Neural-network predictions for known or invented materials (not first-principles results):

We ran ML-r2SCAN+U on YTiFeO5 in Pbam, No. 55 and found that its fractional change in magnetic moment per fractional change in volume is 0.07.

When triclinic Rb$_{2}$Mn$_{3}$(SeO$_{3}$)$_{4}$ in P-1 is calculated with ML-r²SCAN, the fractional change in magnetic moment per fractional change in volume is 0.05.

We ran ML-r²SCAN on orthorhombic Ta$_{4}$FeRu in C222$_{1}$ and found that its fractional change in magnetic moment per fractional change in volume is 3.02.

We ran ML-r²SCAN on tetragonal ScAlRu$_{2}$ in P4/mmm and found that its fractional change in magnetic moment per fractional change in volume is 7.10.